Surrogate-model predictions

- Ni2In3(01-11) (P-3m1)/Ta4N5(001) (I4/m): estimated r2SCAN+rVV10 work of separation per unit area 1.98 J/m2